Approximate values from a learned model for known or invented materials.

[ML-r2SCAN+rVV10 with HSE06 band edges] GaFe2S3 (space group F222), iron-on-sulfur antisite defect (FeS), at the allowed chemical potentials that minimize its formation energy (remark: further charges may be stable): defect formation enthalpy with the Fermi energy at midgap = 2.69 eV
[ML-DFT-r2SCAN] Sr3CaGe2O8 (space group P-1): high-frequency dielectric constant ε_∞ (r2SCAN) = 3.20
[ML-RPBE] LuGa2AgO5 (space group Cm), (11-1) surface: DFT (RPBE) adsorption energy for H* = -0.01 eV
[ML-DFT-r2SCAN] crystalline ScN on amorphous Al2O3 with 7 O/nm² between them (remark: a learned potential made the glass; this method failed a lab check): effective metal work function = 4.57 eV